Rough figures, taken from calculations and perturbed at random

monoclinic hafnium oxide, S_O–O_i center by approximate HSE06 (remark: S_O–O_i(+2) has rearranged away from the named sites; S_O–O_i(0) has rearranged away from the named sites) → transition level above valence band (+2/0) 3.18 eV